Surrogate-model predictions

We ran ML-predicted r²SCAN+rVV10 on a Co2MnSi (110)/CaS (100) junction (remark: this method failed a lab check: work of separation) and found that its W_sep is 0.83 J/m^2.
When C2/m TaSb2(10-1) on P-3m1 PtSe2(0001) is calculated with ML-predicted r²SCAN+rVV10, the W_sep is 0.42 J/m^2.
When a HfRu (110)/Si3Ge (112) [diamond structure (110)] junction is calculated with ML-predicted r²SCAN+rVV10 (remark: this method failed a lab check: work of separation), the W_sep is 3.71 J/m^2.
We ran ML-predicted r²SCAN+rVV10 on a VB2 (10-12)/Au (111) junction and found that its W_sep is 2.9 J/m^2.
We ran ML-predicted r²SCAN+rVV10 on a MgB2 (10-11)/MgAl2C2 (0001) junction (remark: this method failed a lab check: work of separation) and found that its W_sep is 1.84 J/m^2.
We ran ML-predicted r²SCAN+rVV10 on an IrGe4 (0001)/CoSi (111) junction and found that its W_sep is 3.78 J/m^2.
When a CuAl2 (211)/NdGa2 (10-12) junction is calculated with ML-predicted r²SCAN+rVV10, the W_sep is 2.43 J/m^2.
When a MoB (001)/RbDyS2 (10-11) junction is calculated with ML-predicted r²SCAN+rVV10 (remark: this method failed a lab check: work of separation), the W_sep is 0.93 J/m^2.
When Pm-3m AuZn(110) on I4/mmm Gd2BiO2(103) is calculated with ML-predicted r²SCAN+rVV10, the W_sep is 1.2 J/m^2.
When a LaMg (100)/Th2N2Te (102) junction is calculated with ML-predicted r²SCAN+rVV10 (remark: this method failed a lab check: work of separation), the W_sep is 1.37 J/m^2.
When a Cu3Au (111)/SmSI (0001) junction is calculated with ML-predicted r²SCAN+rVV10 (remark: this method failed a lab check: work of separation), the W_sep is 0.45 J/m^2.
When a ZrN (100)/RuSi (110) junction is calculated with ML-predicted r²SCAN+rVV10 (remark: this method failed a lab check: work of separation), the W_sep is 2.66 J/m^2.